| Compound | Theory | Remark | Separation energy per unit area [J m-2] |
|---|---|---|---|
| bilayer TiTeO | ML-r2SCAN+rVV10 | this method failed a lab check | 0.32 |
| MgCu3Br2(OH)6 in bilayer form | ML-r2SCAN+rVV10 | this method failed a lab check | 0.68 |
| TiTeSe in bilayer form | ML-r2SCAN+rVV10 | this method failed a lab check | 0.33 |
| TaOsS4 in bilayer form | ML-r2SCAN+rVV10 | this method failed a lab check | 0.36 |
| ZrTeSe4 in bilayer form | ML-r2SCAN+rVV10 | this method failed a lab check | 0.27 |
| PtTeSe in bilayer form | ML-r2SCAN+rVV10 | this method failed a lab check | 0.39 |
| PtI2 in bilayer form | ML-r2SCAN+rVV10 | this method failed a lab check | 0.31 |
| bilayer Mg2Ga2Se5 | ML-r2SCAN+rVV10 | this method failed a lab check | 0.25 |